| Compound | Theory | Remark | min(W_sep, 2γ_metal) [J/m2] |
|---|---|---|---|
| NiAl(110) on a ZnWO₄(010) substrate | ML-r2SCAN+rVV10 | this method failed a lab check | 0.85 |
| Bi(0001) on a MoN-terminated MoN(11−20) substrate | ML-r2SCAN+rVV10 | this method failed a lab check | 0.62 |
| Sr(001) on a Li₂CO₃(001) substrate | ML-r2SCAN+rVV10 | this method failed a lab check | 0.369 |
| V(110) on a BeAl₂O₄(100) substrate | ML-r2SCAN+rVV10 | this method failed a lab check | 2.19 |